Machine-learning estimates, not calculations

* Al2O3 (R-3c), interstitial Sb diffusion, corundum, charge +3: surrogate r2SCAN activation energy for migration 3.17 eV
* bixbyite In2O3, vacancy-assisted Cl on O sites (with V_O) [+1]: ML-r2SCAN migration barrier 2.69 eV
* CaF2 (Fm-3m), vacancy-mediated Ni_Ca (V_Ca partner) in the 0 charge state, fluorite-type: surrogate r2SCAN diffusion barrier 2.31 eV
* orthorhombic NiSi, I substituting Si and migrating via a Si vacancy: ML-estimated r2SCAN activation energy for migration 1.84 eV
* NiSi2, S_Ni–V_Ni pair, fluorite-type: ML-r2SCAN diffusion barrier 2.88 eV
* zinc-blende CdTe, Ar on interstitial sites with charge 0: ML-HSE06 migration energy 0.86 eV
* SiC (F-43m), vacancy-assisted Sn on C sites (with V_C), q = +1, 3C: surrogate r2SCAN migration barrier 7.08 eV
* Ga2O3, vacancy-assisted Se on O sites (with V_O) carrying total charge 0, β-phase: surrogate r2SCAN long-range migration barrier 3.71 eV
* ZrSiO4 (I41/amd), Pt migration by the interstitial mechanism, zircon-type, charge +2: estimated HSE06 hopping barrier for long-range diffusion 1.18 eV
* GaN, P_N–V_N complex in the +3 charge state, wurtzite: ML-r2SCAN migration barrier 3.1 eV
* Sc2O3, +3 state of diffusing W interstitials, bixbyite: estimated HSE06 migration barrier 2.39 eV
* ZnO, Ge_Zn-V_Zn pair with charge -2, wurtzite: estimated r2SCAN rate-limiting migration barrier 1.33 eV
* HfSiO4 (I41/amd), vanadium migration by the interstitial mechanism, zircon-type, charge 0: surrogate r²SCAN migration barrier 0.84 eV
* Rh (Fm-3m), vacancy-assisted K on Rh sites (with V_Rh), fcc: surrogate r2SCAN migration enthalpy 2.13 eV
* AlAs (F-43m), As-site S with an adjacent As vacancy in charge state 0, zinc-blende: ML-predicted HSE06 long-range migration barrier 2.58 eV
* GaSb (F-43m), Ti_Ga–V_Ga pair [+1], zinc-blende: ML-estimated r2SCAN migration barrier 1.75 eV
* Cu2O, interstitial B with charge +3, cuprite: estimated HSE06 migration enthalpy 1.05 eV
* wurtzite AlN, substitutional Cd on the Al sublattice diffusing with a Al vacancy carrying total charge -4: ML-r2SCAN migration energy 2.4 eV
* rock-salt MgO, Mg-site Y with an adjacent Mg vacancy carrying total charge -1: ML-predicted r2SCAN migration energy 2.79 eV
* TiN (Fm-3m), Na migration by the vacancy mechanism, rock-salt, on N's site, paired with a vacancy of N: ML-r2SCAN activation energy for migration 3.38 eV
* diamond, Ti(i) [+4]: estimated r2SCAN migration energy 2.59 eV
* zinc-blende ZnSe, vacancy-mediated C_Se (V_Se partner), q = 0: ML-estimated r2SCAN migration barrier 1.94 eV
* GaAs (F-43m), interstitial Bi atoms with charge +3, zinc-blende: estimated r2SCAN rate-limiting migration barrier 1.43 eV
* BeO (P63mc), migration of interstitial As, wurtzite, charge +3: ML-predicted r2SCAN migration barrier 2.06 eV
* SnO (P4/nmm), mobile interstitial Pd in charge state +2, tetragonal: ML-estimated r2SCAN hopping barrier for long-range diffusion 0.88 eV
* LaAlO3, Lu_i in the +1 charge state, rhombohedral: ML-HSE06 migration barrier 1.33 eV
* zinc-blende ZnS, Se interstitial in charge state +2: estimated r2SCAN activation energy for migration 0.99 eV
* zinc-blende ZnTe, Al_i in the +3 charge state: ML-r2SCAN diffusion barrier 1.07 eV
* WS2 (P63/mmc), interstitial Zr atom in the 0 charge state, bulk 2H: ML-predicted r2SCAN migration barrier 1.59 eV
* TiO2 (I41/amd), interstitial Hf in the +2 charge state, anatase: ML-predicted r2SCAN kinetic barrier to long-range diffusion 1.73 eV
* SrTiO3 (I4/mcm), interstitial Re diffusion, tetragonal, charge +5: estimated HSE06 hopping barrier for long-range diffusion 2.9 eV
* SiO2 (P3221), P hopping via vacancies, α-quartz, on O's site, paired with a vacancy of O, charge 0: ML-estimated r2SCAN long-range migration barrier 4.24 eV